AlAs(001)–RhGa interface
functional: ML-r²SCAN with HSE06 band edges
remark: this method failed a lab check
barrier height ΦBn: 1.0 eV

orthorhombic FeTaS4 (Pmn21)
functional: ML-HSE
estimated band gap: 0.1 eV

tetragonal NaTl4F5 (I4/m)
functional: ML-r²SCAN
bulk modulus B: 29 GPa

Al0.625In0.375Sb/In0.6875Al0.3125As0.6875Sb0.3125 heterostructure, (001) orientation, at the in-plane lattice constant of InAs
functional: ML-HSE06+SOC
remark: this method failed a lab check
conduction band offset ΔEc (positive if lower in In0.375Al0.625Sb): -0.9 eV

tetragonal Ni5Pt4 (105) surface (I4/mmm)
functional: ML-r²SCAN
WF: 5.0 eV

Mg2BeCd2Se5 (Cc)
functional: ML-r²SCAN+rVV10
estimated band gap: 2.3 eV

AlSb(001)–Zr2Si interface
functional: ML-r²SCAN with HSE06 band edges
remark: this method failed a lab check
barrier height ΦBn: 1.0 eV

amorphous Si54Nb43Hf3 oxide
functional: ML-r²SCAN+rVV10
remark: a learned potential made the glass
elastic modulus (E): 60 GPa

Sn0.09375Si0.90625/Sn0.0625Si0.9375 heterostructure, (001) orientation, at the in-plane lattice constant of Si0.75Ge0.25
functional: ML-HSE06+SOC
remark: this method failed a lab check
conduction band offset ΔEc (positive if lower in Si0.90625Sn0.09375): 0.0 eV

orthorhombic CsDy2Cu3S5 (Cmcm), vacancy on the sulfur sublattice (V_S)
functional: ML-r²SCAN with HSE06 band edges
remark: further charges may be stable; 4f levels left out
(+/0) defect level above the top of the valence band: 1.2 eV

monoclinic Gd2SiO5 (20-1) surface, from the bulk band edges
functional: ML-r²SCAN
E_vac − E_VBM: 6.7 eV

orthorhombic Na2BeSe2 (Ibam)
functional: ML-r²SCAN+rVV10
isotopically pure average lattice thermal conductivity at room temperature (r2SCAN, BTE): 2.1 W/m·K

amorphous Si66Mg19Sr15 oxynitride with 37% N
functional: ML-HSE
remark: a learned potential made the glass
estimated bandgap energy with band tails included: 4.3 eV

tetragonal Sc3MgAl12 (111) surface (P4/mmm)
functional: ML-r²SCAN
DFT-r2SCAN adsorption energy of atomic hydrogen: -0.4 eV

hexagonal CsRhTe2 (P63/mmc), temperature: 300
functional: ML-r²SCAN+rVV10
isotopically pure average lattice thermal conductivity at room temperature (r2SCAN, BTE): 4 W/m·K

Cd3SrNb2O9 (P63/m)
functional: ML-r²SCAN
remark: without LO-TO splitting
top zone-centre optical mode: 817 cm-1